Estimates, from a fitted model

ML-estimated polycrystalline bulk modulus [GPa]:
HCSP is 9.9
Cd(CP)2 is 22.2
CaSe2O7 is 35.5
Lu0.6Y0.4Sb is 63
Sn2Pd3S8 is 33.1
LaMgO3 is 140
Co3Mo3Sb is 220
Co0.68Mn0.32 is 151